V on Bi's site in BiAsO4 (P21/c) was studied in ML-HSE06 (remark: further charges may be stable), where its (−1/0) thermodynamic transition level above the valence band edge equals 3.11 eV.
Within ML-HSE06, Li on Hg's site in AgHg2AlTe4 (I-42m) (remark: further charges may be stable) is found to have a (−1/0) thermodynamic transition level above the valence band edge of 0.03 eV.
An In_Ge center in tetragonal germanium disulfide (I41/acd, no. 142) was studied in ML-HSE06 (remark: further charges may be stable), where its (−1/0) thermodynamic transition level above the valence band edge equals 0.78 eV.
Within ML-r2SCAN+rVV10 with HSE06 band edges, a Mg_Sn center in rhombohedral tin disulfide (R-3m, no. 166) (remark: further charges may be stable) is found to have a (−1/0) thermodynamic transition level above the valence band edge of 0.97 eV.
Within ML-HSE06, a N_O center in Rh2O3(II)-type gallium oxide (remark: further charges may be stable) is found to have a (−1/0) thermodynamic transition level above the valence band edge of 2.22 eV.
A Sc_Tl center in tetragonal Tl2SiS (I-42d, no. 122) was studied in ML-HSE06 (remark: further charges may be stable), where its (−1/0) thermodynamic transition level above the valence band edge equals 0.75 eV.
A Sr_F center in orthorhombic Sr3LiAg3F13 (strontium lithium silver fluoride) (Fddd, no. 70) was studied in ML-HSE06 (remark: further charges may be stable), where its (−1/0) thermodynamic transition level above the valence band edge equals 2.59 eV.
A Sb_Li center in monoclinic LiSbS2 (C2/c, no. 15) was studied in ML-HSE06 (remark: further charges may be stable), where its (−1/0) thermodynamic transition level above the valence band edge equals 1.17 eV.